Crystal & Space group & System & Method & Workfunction [eV] \\
\hline
Ca7Ge3C2 & I4/mmm, no. 139 & (001) slab & ML-r2SCAN & 3.2 \\
ordered Sr0.2Ca0.8Mg & P4/mmm, no. 123 & (001) slab & ML-r2SCAN & 2.8 \\